# Predictions of a model fitted to DFT for materials that may not exist (not simulated directly)

Task: estimate the ML-r2SCAN+rVV10 result for the (11-20) surface of CaBiSiS4 (P-3) (from the bulk band edges).
Answer: valence band maximum below the vacuum level 5.55 eV

Task: estimate the ML-r2SCAN+U result for Li6Cd7Fe7Pt14O46 (110) (C2/c) (from the bulk band edges).
Answer: valence band maximum below the vacuum level 4.86 eV

Q: What does ML-HSE06 give for Rb16Hg7MnF32 (001) (P4/mmm) (from the bulk band edges)?
A: The valence band maximum below the vacuum level is 4.99 eV.

Q: What does ML-r2SCAN give for Ba3GeO5 (100) (P4/ncc) (from the bulk band edges)?
A: The valence band maximum below the vacuum level is 2.90 eV.

Task: estimate the ML-r2SCAN result for the (111) surface of Zn2HfO4 (Cmmm) (from the bulk band edges).
Answer: valence band maximum below the vacuum level 6.21 eV

Task: estimate the ML-r2SCAN result for LuPO2 (11-28) (P63/mmc) (from the bulk band edges).
Answer: valence band maximum below the vacuum level 4.55 eV

Task: estimate the ML-HSE06 result for the (01-13) surface of Ti5MnCo2Bi4O20 (P3m1) (from the bulk band edges).
Answer: valence band maximum below the vacuum level 6.13 eV

Q: What does ML-HSE06 give for Hg5Re2O10 (10-1) (P21/c) (from the bulk band edges)?
A: The valence band maximum below the vacuum level is 7.32 eV.

Q: What does ML-HSE06 give for BaF2 (101) (P42/mnm) (from the bulk band edges)?
A: The valence band maximum below the vacuum level is 8.40 eV.

Q: What does ML-HSE06 give for AcMg3Bi3 (10-14) (R-3) (from the bulk band edges)?
A: The valence band maximum below the vacuum level is 4.16 eV.

Task: estimate the ML-HSE06 result for the (0001) surface of GdInTeO6 (P312) (from the bulk band edges).
Answer: valence band maximum below the vacuum level 7.33 eV

Task: estimate the ML-HSE06 result for BiH13C15 (112) (Imm2) (from the bulk band edges).
Answer: valence band maximum below the vacuum level 5.95 eV

Task: estimate the ML-r2SCAN result for Sr2LuSbO6 (023) (Cmcm) (from the bulk band edges).
Answer: valence band maximum below the vacuum level 5.51 eV

Task: estimate the ML-r2SCAN+rVV10 result for SrPtSe3 (110) (C2/m) (from the bulk band edges).
Answer: valence band maximum below the vacuum level 5.16 eV

Task: estimate the ML-HSE06 result for the (10-2) surface of Gd2NiO4 (C2/c) (from the bulk band edges).
Answer: valence band maximum below the vacuum level 5.74 eV

Task: estimate the ML-r2SCAN+U result for the (10-14) surface of BaCo2GeO6 (R-3c) (from the bulk band edges).
Answer: valence band maximum below the vacuum level 6.27 eV

Task: estimate the ML-r2SCAN result for the (10-10) surface of Ca2MgH6 (P-3m1) (from the bulk band edges).
Answer: valence band maximum below the vacuum level 3.32 eV

Task: estimate the ML-r2SCAN result for RbH (110) (Fm-3m) (from the bulk band edges).
Answer: valence band maximum below the vacuum level 3.76 eV

Task: estimate the ML-r2SCAN result for Be3SeS2 (010) (Cc) (from the bulk band edges).
Answer: valence band maximum below the vacuum level 6.33 eV

Q: What does ML-HSE06 give for Na3CoO2 (001) (P42/mnm) (from the bulk band edges)?
A: The valence band maximum below the vacuum level is 3.15 eV.

Task: estimate the ML-r2SCAN result for MgZn2F6 (0001) (P-31m) (from the bulk band edges).
Answer: valence band maximum below the vacuum level 9.49 eV

Task: estimate the ML-r2SCAN result for Na3Ca2InO6 (001) (Fddd) (from the bulk band edges).
Answer: valence band maximum below the vacuum level 4.10 eV

Task: estimate the ML-r2SCAN result for LiSbTeO6 (0001) (P-31c) (from the bulk band edges).
Answer: valence band maximum below the vacuum level 8.07 eV

Task: estimate the ML-r2SCAN+rVV10 result for K2HfI6 (331) (Fm-3m) (from the bulk band edges).
Answer: valence band maximum below the vacuum level 6.13 eV